Estimates, from a fitted model

For each compound: ML-estimated coefficient of thermal conductivity [W/m·K]; ML-estimated bulk modulus B [GPa]; ML-estimated elastic modulus [GPa]; ML-estimated average volume per atom [Å^3]
Ba3TlAgHg3S7: 0.38 39.6 46.8 26.8
Zr0.9Hf0.1O0.927: 4.7 196 269 12.95
ZrCuMg: 18 86 100 18.54
SnCl4: 1.3 8.1 11.8 31.7
LiTa2Cl11: 0.9 12.2 17.9 25.8
TiPdSn: 7.9 118 137 19.39
SrAg4P2: 10 66 71 19.63
NaOsO2 [R-3m]: 13 138 156 11.30
EuNi4As12: 5.8 102 135 17.84
RbYIr2O6: 3.2 159 159 12.92
Pr2Pt2O7: 5.0 194 207 12.84
Mg2Ge0.7Si0.3: 3.9 54 106 21.6
Ca2.3Eu0.15Cl0.7: 4.5 23.5 27.9 36.1
LaEuSeO: 2.0 68 89 23.0
YbZn2N2: 6.3 139 210 12.46
Sr2In2Se3S2: 1.0 41.9 49.7 27.6
SiK2S3: 1.3 19.8 23.1 27.0
NaTmF4 [I41/a]: 4.0 73 81 12.66
ZnBiSb: 10 45.5 57 27.8
P8PtCo3: 19 190 295 13.73
LuTeBrO4: 2.6 64 74 17.29
YbCe2Sb2: 1.3 57 72 31.3
Sb4SnTm2Zn: 12 64 70 26.5
TbAgP2: 18 94 125 18.90